Estimates, from a fitted model

# ML-estimated unit-cell parameter a [Å]; ML-estimated mean atomic volume [Å³]; ML-estimated shear modulus [GPa]
HoCdPO [#166] 3.908 18.0 51
Mo0.923Ag0.019Pd0.019Si2 [P6/mmm] 3.714 13.5 155
CaOs4Ge12 [#204] 7.69 17.3 58
CoFeTiSi [F-43m] 5.840 11.8 115
MnIr0.1Ag0.9As [#216] 7.23 17.9 27.9
HoP4Rh6 [#187] 6.99 14.2 77
Li2MgNiO4 [R-3m] 3.402 8.5 79
Gd4HS [#216] 7.09 24 30.3
PrAgGe [P-62m] 6.86 22 47.4
AgSi2P3 [#119] 4.598 18.9 42.9
Ga3Cu0.08Ag0.92SnTe7 [#173] 7.73 31 16.5
SeGeO4 [I41/a] 6.38 13.5 25.6
Li2CuGe [#216] 5.914 13.2 38.2
CeC2Sb [#194] 4.504 18.1 53
Cr3S3O2 [#139] 3.683 14.3 52
CrCu [#221] 2.905 12.7 66
Bi3RuBr3 [I4132] 12.63 31 10.6
Bi4RbRu [#88] 9.89 33 12.7
La0.9Sr0.1B6 [#221] 4.424 10.3 126
Li2HfI6 [Fm-3m] 8.32 34 8.5
Ho0.28Yb1.72Mn2O7 [#227] 10.28 10.8 99
Ca5FeSi3 [#193] 8.41 25 32.1
Hf2Cu2Sn [#136] 6.294 17.5 61
Eu0.9Sr0.1Ga2 [#194] 5.013 24 34.6